BaMnZn₇O₉ (I222) by ML-r²SCAN => linear birefringence 0.017
Ba₂CaSc₆O₁₂ (R3̄) by ML-r²SCAN => linear birefringence 0.037
Ba₆Ni₅O₁₅ (R32) by ML-HSE => linear birefringence 0.400
tetragonal K₂TeBr₆ by ML-HSE => linear birefringence 0.023